Neural-network predictions for possibly hypothetical materials

Calculations on As3 Ca1 Cr3 O15 Pb2 (P-1) with ML-r2SCAN+U yield an effective hole mass of 9.0 m_e.